ML estimates for possibly hypothetical materials (not simulated directly):

[ML-HSE06 hybrid DFT] Fe₂Pt₂O₇ (space group Fd3̄m, No. 227): high-frequency dielectric constant ε∞ = 7.28
[ML-HSE06 hybrid DFT] Cs₃In₂GaSb₁₂ (space group C2, No. 5): high-frequency dielectric constant ε∞ = 9.8
[ML-r²SCAN+U and PBEsol+U] Ni₂W₃O₈ (space group C2/c, No. 15): high-frequency dielectric constant ε∞ = 7.75
[ML-r2SCAN meta-GGA] Mg(C₂H₅O₂F)(FO₃) (space group Cc, No. 9): high-frequency dielectric constant ε∞ = 2.19
[ML-HSE06 hybrid DFT] V₃Cr₄Cd₂WS₁₄ (space group P6₃22, No. 182): high-frequency dielectric constant ε∞ = 9.5
[ML-r2SCAN meta-GGA] Sr₃TlInO₆ (space group R3̄c, No. 167): high-frequency dielectric constant ε∞ = 4.21
[ML-HSE06 hybrid DFT] rubidium hexabromotellurate (Rb₂TeBr₆) (space group Fm3̄m, No. 225): high-frequency dielectric constant ε∞ = 3.97
[ML-r2SCAN meta-GGA] Sr₂CeNpO₆ (space group C2, No. 5): high-frequency dielectric constant ε∞ = 4.52
[ML-HSE06 hybrid DFT] ZnPO₃F·3H₂O (space group P1̄, No. 2): high-frequency dielectric constant ε∞ = 2.33
[ML-HSE06, on the structure from r²SCAN] Al₃RhO₆ (space group P2₁/c, No. 14): high-frequency dielectric constant ε∞ = 3.86
[ML-r2SCAN meta-GGA] MgZn₄In₃Te₃P₇ (space group R3̄c, No. 167): optical dielectric constant calculated with r2SCAN = 12.2
[ML-PBEsol+U] V₃Cu₁₀AgO₁₇ (space group P2₁/m, No. 11): high-frequency dielectric constant ε∞ = 7.77